{"compound": "C10H5ClO3", "space_group": "P-1, #2", "method": "ML-r²SCAN+rVV10, with HSE06's ε∞", "static dielectric constant": 4.31}
{"compound": "GeYF5", "space_group": "P1, #1", "method": "ML-r²SCAN and r²SCAN+rVV10", "static dielectric constant": 9.9}
{"compound": "RaHf(SO4)3", "space_group": "P4/ncc", "method": "ML-r²SCAN+U and HSE06", "static dielectric constant": 8.2}
{"compound": "Ba4Mg2Eu3C9O15N9", "space_group": "P1, #1", "method": "ML-HSE06", "static dielectric constant": 11.4}
{"compound": "Tl2Ti2O5", "space_group": "C2/m, #12", "method": "ML-r²SCAN", "static dielectric constant": 32.4}
{"compound": "TiV4SeO14", "space_group": "Cm, #8", "method": "ML-r²SCANh", "static dielectric constant": 24.9}
{"compound": "CsAcSiO4", "space_group": "P3_121, #152", "method": "ML-r²SCAN and HSE06", "static dielectric constant": 11.3}
{"compound": "Sb4Cr2O9", "space_group": "P63/m", "method": "ML-r²SCANh", "static dielectric constant": 10.5}
{"compound": "Sn12Ge11TeO48", "space_group": "P2/m, #10", "method": "ML-r²SCAN", "static dielectric constant": 16.6}
{"compound": "ZrTiIr2Sb2", "space_group": "P2, #3", "method": "ML-r²SCAN", "static dielectric constant": 24.0}
{"compound": "CaLa2Se4", "space_group": "I-42d, #122", "method": "ML-r²SCAN+rVV10 and HSE06", "static dielectric constant": 20.0}
{"compound": "Zn3MoO6", "space_group": "P1, #1", "method": "ML-r²SCAN", "static dielectric constant": 20.0}